# Properties predicted by machine learning for real and hypothetical materials

Task: estimate the ML-r²SCAN result for Mn3In7SnPd3Pt4 (space group P4/mmm).
Answer: Im ε_inter at ħω = 5 eV 7.10

Task: estimate the ML-r²SCAN result for NbTaSi (space group Pnma).
Answer: Im ε_inter at ħω = 5 eV 10.7

Task: estimate the ML-r²SCAN result for YPdAl (space group P-62m).
Answer: Im ε_inter at ħω = 5 eV 6.95

Q: What does ML-r²SCAN give for Sc5P4Pd (space group P4/mmm)?
A: The Im ε_inter at ħω = 5 eV is 8.25.

Q: What does ML-r²SCAN give for InAl4Ag3 (space group I4/mmm)?
A: The Im ε_inter at ħω = 5 eV is 2.42.

Task: estimate the ML-r²SCAN result for Al3CuPd4Ba2 (space group P-6m2).
Answer: Im ε_inter at ħω = 5 eV 4.13

Task: estimate the ML-r²SCAN+rVV10 result for Ag4Se (space group P-1).
Answer: Im ε_inter at ħω = 5 eV 6.05

Task: estimate the ML-r²SCAN result for NiCrNb (space group Amm2).
Answer: Im ε_inter at ħω = 5 eV 10.8

Q: What does ML-r²SCAN give for Al11Cu9Ir3Au3 (space group Pbam)?
A: The Im ε_inter at ħω = 5 eV is 7.51.

Q: What does ML-r²SCAN give for GaInZn2Mg4 (space group Amm2)?
A: The Im ε_inter at ħω = 5 eV is 1.53.

Q: What does ML-r²SCAN give for Mg2Ir3Si (space group R-3m)?
A: The Im ε_inter at ħω = 5 eV is 6.13.

Q: What does ML-r²SCAN+rVV10 give for ordered NiSe0.2S0.8 (space group C2/m)?
A: The Im ε_inter at ħω = 5 eV is 4.50.

Task: estimate the ML-r²SCAN result for Ir3ZrAl2 (space group Cmmm).
Answer: Im ε_inter at ħω = 5 eV 11.7

Task: estimate the ML-r²SCAN result for NiSnGe (space group P-62m).
Answer: Im ε_inter at ħω = 5 eV 8.7

Task: estimate the ML-r²SCAN result for TaAm2TmO5 (space group P-31m).
Answer: Im ε_inter at ħω = 5 eV 2.12

Q: What does ML-r²SCAN give for ScLa2Te3 (space group P-3m1)?
A: The Im ε_inter at ħω = 5 eV is 9.5.

Q: What does ML-r²SCAN give for LaZr2Al4 (space group Immm)?
A: The Im ε_inter at ħω = 5 eV is 9.8.

Q: What does ML-r²SCAN give for PdTa3Sc6N6 (space group P4_2/mcm)?
A: The Im ε_inter at ħω = 5 eV is 6.94.

Q: What does ML-r²SCAN+rVV10 give for Pt2KCsTe2 (space group P-3m1)?
A: The Im ε_inter at ħω = 5 eV is 5.20.

Task: estimate the ML-r²SCAN result for ordered Mg0.5Zn0.5Ti3 (space group Pm-3).
Answer: Im ε_inter at ħω = 5 eV 5.74

Q: What does ML-r²SCAN give for ZrTiAs (space group P4/nmm)?
A: The Im ε_inter at ħω = 5 eV is 9.6.

Task: estimate the ML-r²SCAN result for La10Lu3Be6Ge9N5 (space group P-1).
Answer: Im ε_inter at ħω = 5 eV 8.5

Q: What does ML-r²SCAN give for LaSr6Ba2 (space group P-1)?
A: The Im ε_inter at ħω = 5 eV is 1.58.

Task: estimate the ML-r²SCAN result for Ca6Al9Tc2B12Mo4Ir6 (space group R-3m).
Answer: Im ε_inter at ħω = 5 eV 9.2